Compound, Functional, Remark, Work of separation per unit area [J m⁻²]
cubic SrZrO₃ (100)/delafossite PtCoO₂ (011̄2), ML-r²SCAN+rVV10, this method failed a lab check, 1.7
orthorhombic Ru₂Si (100)/cubic MgPd (111), ML-r²SCAN+rVV10, this method failed a lab check, 3.5
Fm-3m SrF2(110) on Pm-3m UO3(100), ML-r²SCAN+rVV10, this method failed a lab check, 0.8
tetragonal CdSnAs₂ (100)/wurtz-stannite Cu₂MgSiS₄ (110), ML-r²SCAN+rVV10, this method failed a lab check, 0.4
hexagonal MoC (112̄0)/cubic LaTe (100), ML-r²SCAN+rVV10, this method failed a lab check, 2.2
Fd-3m Ca2Nb2O7(110) on Pnma MoO3(100), ML-r²SCAN+rVV10, this method failed a lab check, 0.4
Pm-3m Pd3Sn(100) on C2/c PrNbO4(010), ML-r²SCAN+rVV10, this method failed a lab check, 1.0
F-43m SiC(110) on Cmc21 MoP2(111), ML-r²SCAN+rVV10, this method failed a lab check, 2.8